Q: What does ML-r²SCAN give for Ni2W(CO)8 [I4/mcm]?
A: The high-frequency dielectric constant ε$_∞$ is 3.22.

Task: estimate the ML-r2SCAN+rVV10 with HSE06 band edges result for Pnma Ni2Si(001) on P42/mnm MgSb2O6(001), fit 2 (remark: this method failed a lab check).
Answer: n-type SBH 0.46 eV

Task: estimate the ML-r²SCAN result for GdRuO4 [C2/c] (remark: without LO-TO splitting).
Answer: highest phonon wavenumber at q = 0 (without LO–TO splitting) 742 cm^-1

Q: What does an ML model of a dielectric-dependent hybrid + spin-orbit coupling give for the Sr$_{0.5}$Pb$_{0.5}$HfO$_3$/BaSn$_{0.5}$Ge$_{0.5}$O$_3$ heterojunction, (001) orientation, at the in-plane lattice constant of KTaO$_3$ (remark: this method failed a lab check)?
A: The band offset VBM(Sr$_{0.5}$Pb$_{0.5}$HfO$_3$) − VBM(BaSn$_{0.5}$Ge$_{0.5}$O$_3$) is 1.01 eV.

Q: What does ML-HSE06 + spin-orbit coupling give for the In$_{0.0625}$Ga$_{0.9375}$As$_{0.6875}$P$_{0.3125}$/Si$_{0.78125}$Ge$_{0.09375}$Sn$_{0.125}$ heterojunction, (001) orientation, at the in-plane lattice constant of Si$_{0.25}$Ge$_{0.75}$ (remark: this method failed a lab check)?
A: The band offset VBM(In$_{0.0625}$Ga$_{0.9375}$As$_{0.6875}$P$_{0.3125}$) − VBM(Si$_{0.78125}$Ge$_{0.09375}$Sn$_{0.125}$) is -0.21 eV.

Q: What does ML-r2SCAN+U give for Cs$_2$MnFe$_2$F$_{12}$ [Cmce, orthorhombic]?
A: The ΔE$_f$ is -2.82 eV/atom.

Task: estimate the ML-r2SCAN+rVV10 result for the TaRuTe$_4$ bilayer (remark: this method failed a lab check).
Answer: interlayer separation energy 0.365 J m⁻²

Q: What does ML-HSE06 give for N$_{O}$ in Bi$_6$ZnO$_7$(PO$_4$)$_2$ [C2, monoclinic] (remark: further charges may be stable)?
A: The charge-state transition level (+/0) referenced to the VBM is 0.38 eV.

Task: estimate the ML-r2SCAN+rVV10 result for Rb$_2$RuS$_3$ [Cmcm, orthorhombic].
Answer: intraband plasma frequency 1.24 eV

Q: What does ML-r²SCAN give for ScZr$_2$TaO$_8$ [P-1, triclinic] (remark: without LO-TO splitting)?
A: The highest phonon wavenumber at q = 0 (without LO–TO splitting) is 808 cm^-1.

Task: estimate the ML-r2SCAN with HSE06 band edges result for Te on Al's site in Cu2Al2TeS3 [C2] (remark: further charges may be stable).
Answer: charge-state transition level (+/0) referenced to the VBM 0.86 eV

Task: estimate the ML-r²SCAN result for Cs$_2$AlRe(CN)$_6$ [Fm-3m, cubic].
Answer: ε$_∞$ (r2SCAN) 3.46

Q: What does ML-r²SCAN give for Ca$_4$Sc$_6$O$_{12}$Te [I-43m, cubic]?
A: The high-frequency dielectric constant ε$_∞$ is 4.23.

Q: What does ML-r2SCAN+rVV10 give for Pb(001) on Sc2Si2O7(110) (thortveitite structure) (remark: this method failed a lab check)?
A: The work of separation (WoS) is 0.33 J m⁻².

Q: What does ML-r²SCAN give for a (211)-oriented Tb$_3$Au$_3$Sb$_4$ surface [I-43d, cubic] (from the bulk band edges) (remark: 4f levels left out)?
A: The ionization potential is 4.84 eV.

Task: estimate the ML-HSE06 + spin-orbit coupling result for the Hg$_{0.125}$Zn$_{0.8125}$Mg$_{0.0625}$Se/InP heterojunction, (001) orientation, at the in-plane lattice constant of GaAs (remark: this method failed a lab check).
Answer: band offset VBM(Hg$_{0.125}$Zn$_{0.8125}$Mg$_{0.0625}$Se) − VBM(InP) -0.41 eV

Task: estimate the ML-r2SCAN with HSE06 band edges result for a TiAl$_2$/β-Ga$_2$O$_3$(100) stack (remark: this method failed a lab check).
Answer: n-type SBH 0.04 eV

Q: What does ML-r2SCAN+U give for Ca8SMo15O32 [C2/m]?
A: The ΔE$_f$ is -2.34 eV/atom.

Task: estimate the ML-r2SCAN with HSE06's shift result for melt-quenched amorphous germanium-tellurium-selenium (40 at.% Ge, 11 at.% Te and 49 at.% Se) (remark: a learned potential made the glass; this method failed a lab check).
Answer: predicted Tauc gap 1.02 eV

Q: What does ML-r²SCAN give for a (110)-oriented MoSH$_4$ surface [I4, tetragonal]?
A: The ionization potential is 5.74 eV.

Q: What does ML-r2SCAN+rVV10 give for monolayer antimonene on Bi(01-12)?
A: The work of adhesion W$_{adh}$ for rigid separation is 0.34 J m⁻².

Task: estimate the ML-r²SCAN result for Ca$_3$PbS$_4$ [P222$_1$, orthorhombic].
Answer: ε$_∞$ (r2SCAN) 6.20

Q: What does ML-r²SCAN give for HfIn$_3$Ga$_8$Cu$_4$ [P4/nmm, tetragonal]?
A: The electron-phonon resistivity at 300 K is 21.2 μΩ-cm.

Task: estimate the ML-r²SCAN result for NaMg3V3ZnO12 [P212121] (remark: without LO-TO splitting).
Answer: highest phonon wavenumber at q = 0 (without LO–TO splitting) 956 cm^-1